# Machine-learning estimates for materials that may not exist (not simulated directly)

[ML-r2SCAN meta-GGA] AgCoGa2Mg2Sn [Cm]: imaginary part of the dielectric function at 633 nm = 27.5
[ML-r2SCAN meta-GGA] Ag2AuF6 [P21/c]: vibrational contribution to the free energy at 1000 K = -384 meV/atom
[ML-r2SCAN+rVV10 and r2SCAN] Ag2GeS3TeZn [Cm]: maximum squared thickness-shear coupling factor = 2.3 %
[ML-r2SCAN meta-GGA] Ni2SnGeP4 [I-4]: combined IR intensity of all vibrational modes = 2048 km/mol